# Learned estimates of DFT results for real and hypothetical materials (not simulated directly)

## LiH3F4 (R-3c)
ML-r2SCAN results
CBM effective mass: 0.64 m_0

## trigonal Ba2Ga2Se2S3 (P-3m1, #164)
ML-r2SCAN+rVV10 results
CBM effective mass: 0.218 m_0

## La2Nb2SiBi2O13 (I-4m2)
ML-r2SCAN results
CBM effective mass: 1.02 m_0

## Ba2Ca5Te10Pb3 (R-3m)
ML-r2SCAN results
CBM effective mass: 0.39 m_0

## trigonal RbAsP2O8 (P-3, #147)
ML-r2SCAN results
CBM effective mass: 1.45 m_0

## cubic cadmium selenide (F-43m, #216)
ML-r2SCAN results
CBM effective mass: 0.097 m_0

## monoclinic Hg3NpTe2Cl6 (C2/m, #12)
ML-r2SCAN+rVV10 results
CBM effective mass: 12.0 m_0

## orthorhombic Rb2NiAs2 (Cmcm, #63)
ML-r2SCAN results
CBM effective mass: 0.72 m_0

## monoclinic cobalt trifluoride (C2/c, #15)
ML-r2SCAN+U results
CBM effective mass: 22.1 m_0

## ScSnTe3Au (P2)
ML-r2SCAN+rVV10 results
CBM effective mass: 0.51 m_0

## cubic Rb2CaZnF6 (Fm-3m, #225)
ML-r2SCAN results
CBM effective mass: 0.52 m_0

## RbHf2(AsO4)3 (R-3c)
ML-r2SCAN results
CBM effective mass: 0.53 m_0

## Rb2Fe(O2)Cl4 (C2/m)
ML-r2SCAN+rVV10 results
CBM effective mass: 5.7 m_0

## SrMnOS (P21/m)
ML-r2SCAN results
CBM effective mass: 0.59 m_0

## triclinic Ti3Sn3Ge2O15 (P1, #1)
ML-r2SCAN results
CBM effective mass: 2.8 m_0

## cubic Li3Sc2VPb2O9 (Fm-3m, #225)
ML-r2SCAN results
CBM effective mass: 4.1 m_0

## orthorhombic nitryl fluoride (Cmcm, #63)
ML-r2SCAN+rVV10 results
CBM effective mass: 2.9 m_0

## orthorhombic C4H24B2MgN4 (P2_12_12, #18)
ML-r2SCAN+rVV10 results
CBM effective mass: 0.91 m_0

## trigonal Fe3HO3F2 (P31m, #157)
ML-r2SCAN+rVV10 results
CBM effective mass: 11.8 m_0

## monoclinic Mg3Ni5O8 (Cm, #8)
ML-r2SCAN+U results
CBM effective mass: 2.41 m_0

## monoclinic RbNaAgBi (P2_1/m, #11)
ML-r2SCAN+rVV10 results
CBM effective mass: 0.213 m_0

## monoclinic strontium pyroniobate (C2/m, #12)
ML-r2SCAN results
CBM effective mass: 2.57 m_0

## triclinic CrAu2F12 (P1, #1)
ML-r2SCAN+rVV10 results
CBM effective mass: 11.1 m_0

## triclinic Be7CdSi16Hg8As32 (P-1, #2)
ML-HSE06 with spin-orbit coupling where it matters, over all directions results
CBM effective mass: 0.271 m_0

## trigonal NaAgIn2Br8 (P-3, #147)
ML-r2SCAN+U+rVV10 results
CBM effective mass: 0.38 m_0

## orthorhombic Cs2LiTaTe4 (Cmc2_1, #36)
ML-r2SCAN+rVV10 results
CBM effective mass: 1.18 m_0

## monoclinic C12H11N2O8V (P2_1/m, #11)
ML-r2SCAN+rVV10 results
CBM effective mass: 6.5 m_0

## NaBaSb (P63/mmc)
ML-r2SCAN+rVV10 results
CBM effective mass: 0.36 m_0

## orthorhombic Rb2MnS2 (Ibam, #72)
ML-r2SCAN+rVV10 results
CBM effective mass: 0.40 m_0

## monoclinic Os2SBr8 (C2/m, #12)
ML-r2SCAN+rVV10 results
CBM effective mass: 3.1 m_0

## trigonal Cs2FrGaF6 (P-3m1, #164)
ML-r2SCAN results
CBM effective mass: 0.45 m_0

## Na6Mn2W4O15 (P2/c)
ML-r2SCAN+U results
CBM effective mass: 6.2 m_0